# Values estimated by a neural network for real and hypothetical materials (not first-principles results)

Ni4Cu5 (I4/mmm) was studied in ML-r²SCAN, where its compression modulus equals 187 GPa.